Estimated by a model fitted to DFT

* δ-Ni2Si(001) deposited on rhombohedral LiCoO2(0001): ML-estimated r2SCAN+rVV10 (remark: this method failed a lab check: work of separation) W_sep 1.5 J m⁻²
* orthorhombic Ir3Si4(100) deposited on A15 Nb3Au(100): ML-estimated r2SCAN+rVV10 W_sep 4.2 J m⁻²
* film of Mg(0001) on VB(111): ML-estimated r2SCAN+rVV10 (remark: this method has passed no lab check, and failed one on pairs that react) W_sep 2.4 J m⁻²
* antiperovskite Ti3AlN(100) deposited on tetragonal SrO2(001): ML-estimated r2SCAN+rVV10 (remark: this method failed a lab check: work of separation) W_sep 6.5 J m⁻²